Learned estimates of DFT results for known or invented materials

[ML-r²SCAN] Zr5Bi3O (P63/mcm), (10-11) surface plane: work function = 3.62 eV
[ML-r2SCAN+U] CrFeSnO6 (P-31c): hole mass = 2.79 m_e